## PrBO3 (P-1)
ML-GW (G₀W₀@r2SCAN) results
remark: 4f levels left out
estimated smallest valence-to-conduction band separation at the same k-point: 7.88 eV

## Ag7Ni5In (Imm2)
ML-r2SCAN meta-GGA results
unscreened free-electron (Drude) plasma energy: 4.29 eV

## Rh4MgCu5 (P4/mmm)
ML-r2SCAN meta-GGA results
solar absorptivity of the opaque material: 30.6 %

## Sr2BeMoO6 (R3)
ML-r2SCAN shifted to the HSE06 gap results
refractive index along the c axis at 589 nm: 2.20

## ZnAs2 (P21/c), for T = 300 K
ML-r2SCAN meta-GGA results
heat-capacity-weighted anharmonic phonon linewidth as a percentage of frequency: 0.97

## Sc6IrZn5 (Immm)
ML-r2SCAN meta-GGA results
Debye temperature: 368 K

## Sr3Cu4Zr2 (C2/m)
ML-r2SCAN meta-GGA results
solar absorptivity of the opaque material: 43.1 %

## CoScO3 (R32)
ML-r2SCAN meta-GGA results
energy-harvesting figure of merit FOM_max: 1.52 GPa

## Ta4Pt5Ca (R-3m)
ML-r2SCAN meta-GGA results
interband contribution to ε2 at 2 eV: 20.9

## SrSc2Si2 (Fddd)
ML-r2SCAN meta-GGA results
imaginary part of the dielectric function at 633 nm: 15.0

## Ba4ZnW3O12 (Im-3m)
ML-r2SCAN meta-GGA results
interband contribution to ε2 at 0.5 eV: 4.9

## CaScSb4 (Cmmm)
ML-r2SCAN+rVV10 results
formation enthalpy with spin-orbit coupling: -0.65 eV/atom

## Sr2Al2MoPd3RuW (P3)
ML-r2SCAN meta-GGA results
solar absorptivity of the opaque material: 44.9 %

## ScCd3 (P63/mmc)
ML-r2SCAN meta-GGA results
interband contribution to ε2 at 1.25 eV: 27.4

## CsLaS2 (P63/mmc)
ML-HSE06 hybrid DFT results
normal-incidence reflectance below the band gap: 0.124

## Mg2Rh3Sb (P4mm)
ML-r2SCAN meta-GGA results
interband contribution to ε2 at 2 eV: 18.0

## Na4Np3VS8 (R-3m)
ML-r2SCAN meta-GGA results
interband contribution to ε2 at 0.5 eV: 7.1

## RuSeS (P213)
ML-r2SCAN meta-GGA results
energy-harvesting figure of merit FOM_max: 0.00 GPa

## MnPdF4 (P21/c)
ML-r2SCAN meta-GGA results
MFA critical temperature Tc: 205 K

## La2CoNi (I41md)
ML-r2SCAN meta-GGA results
vibrational free energy at 298 K: -61 meV atom⁻¹

## CaLaNi4Mo (P4/mmm)
ML-r2SCAN meta-GGA results
Re(ε) at 633 nm: -1.4

## Y5V2Ti2 (Cmcm)
ML-r2SCAN+rVV10 results
magnetization M: 0.001 μ_B/atom

## ZnBeGeSiN4 (I-4)
ML-r2SCAN meta-GGA results
cohesive energy per atom: 4.97 eV/atom

## RbTl2BiF6 (R3)
ML-r2SCAN+rVV10 shifted to the HSE06 gap results
long-wavelength birefringence: 0.0210